Learned estimates of DFT results for possibly hypothetical materials (not simulated directly).

When the Si0.9375Ge0.0625/Ge interface on Si(001) is calculated with ML-HSE06 + SOC (remark: this method failed a lab check), the CBO (Ge relative to Si0.9375Ge0.0625) is 0.38 eV.
We ran ML-HSE06 + SOC on the In0.75Al0.1875Ga0.0625As/In0.1875Al0.8125As0.1875Sb0.8125 interface on Al0.8125Ga0.1875Sb(001) (remark: this method failed a lab check) and found that its CBO (In0.1875Al0.8125As0.1875Sb0.8125 relative to In0.75Al0.1875Ga0.0625As) is 1.20 eV.